Neither calculated nor measured, every value below is a machine-learned model's estimate of what the named method would find. Some random noise has been added.

At the ML-estimated HSE06 level, the interstitial binding energy (relative to the existing neutral cluster and a distant neutral interstitial, positive if bound) for the dopant-decorated vacancy GaV in diamond-cubic Ge after capturing an extra Hf atom between lattice sites is 3.07 eV.
For the pair binding energy for neutral defects (isolated defects minus complex) for the (Cr_i + In_Si) complex in Si, the ML-estimated HSE06 value is 1.5 eV.
For the cumulative binding energy for a vacancy whose nearest neighbours include one Si and three Sn in diamond-cubic Ge (remark: all defects neutral), the ML-estimated HSE06 value is 1.70 eV.
The value we adopt for the ML-estimated HSE06 interstitial detachment energy (cost of moving the added interstitial far from the cluster, all species neutral) of interstitial Mo attached to the PV complex in elemental silicon-I is 3.3 eV.
